Estimated by a model fitted to DFT

* wurtzite GaN, chlorine incorporated on the nitrogen sublattice neighboring magnesium incorporated on the gallium sublattice: ML-predicted HSE06 pairing energy for Cl_N^+2 + Mg_Ga^-1 -> (Cl_N-Mg_Ga)^+1 (positive = bound) 1.37 eV
* 4H-SiC [P6_3mc], aluminum incorporated on the silicon sublattice neighboring arsenic incorporated on the carbon sublattice: ML-predicted HSE06 pairing energy for n-type limit, EF = Ec (positive = bound) 0.53 eV
* C [Fd-3m], S on C's site next to interstitial Cr: ML-HSE06 pairing energy for S_C^+2 + Cr_i^+1 -> (S_C-Cr_i)^+3 (positive = bound) -1.59 eV
* baddeleyite-type HfO2, lutetium incorporated on the hafnium sublattice neighboring phosphorus incorporated on the oxygen sublattice: ML-estimated HSE06 (remark: shallow levels aren't counted) (+4/+6) CTL above the VBM 1.36 eV
* zinc-blende Si0.5Ge0.5, nitrogen incorporated on the germanium sublattice neighboring a sodium interstitial defect, an ordered alloy: ML-HSE06 pairing energy for n-type limit, EF = Ec (positive = bound) 0.98 eV
* 2H-AlN, calcium incorporated on the aluminum sublattice neighboring manganese incorporated on the aluminum sublattice: ML-HSE06 pairing energy for EF = Ev + Eg/2 (positive = bound) -0.2 eV
* c-Si, substitutional silver neighboring substitutional germanium: ML-HSE06 (remark: shallow levels aren't counted) (0/+1) CTL above the VBM 0.19 eV
* diamond-cubic Ge [Fd-3m], interstitial H next to interstitial vanadium (V, which isn't a vacancy): estimated HSE06 pairing energy for H_i^-1 + vanadium_i^+1 -> (H_i-vanadium_i)^0 (positive = bound) 1.58 eV
* sphalerite-type CdTe, nitrogen interstitial defect neighboring an oxygen interstitial defect: ML-predicted HSE06 pairing energy for n-type limit, EF = Ec (positive = bound) 0.37 eV
* ordered Hf0.5Zr0.5O2 [Pc], silver incorporated on the zirconium sublattice neighboring yttrium incorporated on the zirconium sublattice, an ordered alloy: ML-predicted HSE06 (remark: shallow levels aren't counted) (0/+1) CTL above the VBM 0.51 eV
* theta-Al2O3 [C2/m], tellurium incorporated on the oxygen sublattice neighboring a hydrogen interstitial defect: estimated HSE06 (remark: shallow levels aren't counted) (+1/+2) CTL above the VBM 1.09 eV
* zinc-blende GaSb [F-43m], P on Ga's site next to P on Ga's site: ML-HSE06 pairing energy for P_Ga^0 + P_Ga^0 -> (P_Ga-P_Ga)^0 (positive = bound) 0.46 eV
* β-Ga2O3, iodine diffusing interstitially, charge state +1: ML-predicted r2SCAN migration barrier 0.33 eV
* hexagonal La2O3 [P-3m1], K on La's site next to Y on La's site: ML-predicted HSE06 (remark: shallow levels aren't counted) (-2/0) CTL above the VBM 1.2 eV
* monoclinic ZrO2, lithium incorporated on the zirconium sublattice neighboring titanium incorporated on the zirconium sublattice: ML-HSE06 pairing energy for Li_Zr^-3 + Ti_Zr^-1 -> (Li_Zr-Ti_Zr)^-4 (positive = bound) -0.4 eV
* cubic Y2O3 [Ia-3], Zn on Y's site next to a vacancy of Y: ML-predicted HSE06 (remark: shallow levels aren't counted) (0/+1) CTL above the VBM 0.97 eV